| Formula | Symmetry | System | Method | Remark | (0/1+) donor level above the valence band [eV] |
|---|---|---|---|---|---|
| SrGaTaO<sub>5</sub> | C2/c, No. 15 | Fe incorporated on the Ta sublattice (Fe<sub>Ta</sub>) | ML-HSE | further charges may be stable | 0.6 |
| KPrSnTe<sub>3</sub> | P3m1, No. 156 | As incorporated on the K sublattice (As<sub>K</sub>) | ML-r²SCAN+rVV10 with HSE06 band edges | further charges may be stable; 4f levels left out | 0.6 |
| GeSiTe3 | P1 | As on Te's site | ML-HSE | further charges may be stable | 0.2 |
| Sr<sub>3</sub>ZrO<sub>5</sub> | P-6m2, No. 187 | La incorporated on the Sr sublattice (La<sub>Sr</sub>) | ML-r²SCAN with HSE06 band edges | further charges may be stable | 4.0 |
| BeGaPSe | R3m | Se vacancy | ML-DD-RSH-CAM | further charges may be stable | 1.2 |
| CO<sub>2</sub> | Pnma, No. 62 | O interstitial (O<sub>i</sub>) | ML-r²SCAN with HSE06 band edges | further charges may be stable | 1.5 |
| BaO | Pbcm | Er on Ba's site | ML-HSE | further charges may be stable; 4f levels left out | 3.9 |
| Y<sub>2</sub>Mo<sub>4</sub>O<sub>15</sub> | P2<sub>1</sub>/c, No. 14 | interstitial Li atom (Li<sub>i</sub>) | ML-r²SCAN with HSE06 band edges | further charges may be stable | 4.0 |
| K<sub>3</sub>Ag<sub>3</sub>As<sub>2</sub> | R-3m, No. 166 | N incorporated on the As sublattice (N<sub>As</sub>) | ML-HSE | further charges may be stable | 0.1 |
| chalcopyrite CdSiSb<sub>2</sub> | - | U incorporated on the Cd sublattice (U<sub>Cd</sub>) | ML-HSE | further charges may be stable | 0.5 |
| Rb<sub>2</sub>WO<sub>2</sub>F<sub>4</sub> | P-1, No. 2 | Rb interstitial (Rb<sub>i</sub>) | ML-HSE | further charges may be stable | 4.6 |
| HgCd3Te4 | P-43m | interstitial Te | ML-r²SCAN+rVV10 with HSE06 band edges | further charges may be stable | 0.3 |
| AuAsO<sub>3</sub> | Pnna, No. 52 | N incorporated on the O sublattice (N<sub>O</sub>) | ML-HSE | further charges may be stable | 0.1 |
| BaCaCuF7 | P21/c | F vacancy | ML-HSE | further charges may be stable | 1.8 |
| ZnSiAsP | Cc | Ge on Si's site | ML-HSE | further charges may be stable | 0.0 |
| Ag2BeGeTe4 | I-4 | interstitial H | ML-HSE | further charges may be stable | 0.6 |